Calculated results with some random noise added

Q: What does approximate HSE06 hybrid DFT give for a nitrogen-on-oxygen substitution neighboring a nitrogen-on-oxygen substitution in m-hafnium(IV) oxide?
A: The transition level above valence band (+4/+3) is 1.15 eV.

Task: estimate the approximate HSE06 hybrid DFT result for Al on Zr's site next to N on O's site in monoclinic ZrO2 in P21/c.
Answer: transition level above valence band (+3/+2) 2.02 eV